| Compound | Symmetry | System | Theory | Remark | Result |
|---|---|---|---|---|---|
| Cs2GaF5 | #123 | - | ML-r²SCAN | - | m_e* 0.57 mₑ |
| MgP4Se2 | Pnma | (100) surface, from the bulk band edges | ML-r²SCAN+rVV10 | - | valence band maximum below the vacuum level 5.71 eV |
| film of Zn(0001) on LaOCl(001) (matlockite type) | - | - | ML-r²SCAN+rVV10 with HSE06 band edges | - | n-type Schottky barrier height 1.71 eV |
| Na5NpO6 | #12 | - | ML-r²SCAN | - | low-frequency dielectric constant 10.5 |
| Sc4TiZn2O10 | #44 | - | ML-HSE | - | ε_∞ 4.02 |
| ScPd deposited on c-BN(110) | - | - | ML-r²SCAN with HSE06 band edges | this method failed a lab check | n-type Schottky barrier height 2.97 eV |
| YAgBi22Al8O48 | #1 | - | ML-r²SCAN | - | low-frequency dielectric constant 35.0 |
| Hf4GaAgC2 | #187 | - | ML-r²SCAN | - | predicted E_gap 0.00 eV |
| Ca3YAgBSb3 (103) surface | #107 | - | ML-r²SCAN | - | r²SCAN ΔE_ads(N) -1.40 eV |
| V2P5 | Pnma | - | ML-r²SCAN | - | shear modulus μ 110 GPa |
| Cs2S3(110) [Cmc2_1]/MnTiO3(0001) [R-3] interface | - | - | ML-r²SCAN+rVV10 with HSE06 band edges | - | valence band offset E_v(film) − E_v(substrate) 0.72 eV |
| Ca2C | #225 | V_Ca, Δμ at the growth limit of lowest defect ΔH_f | ML-r²SCAN with HSE06 band edges | further charges may be stable | formation energy with the Fermi level at midgap 2.26 eV |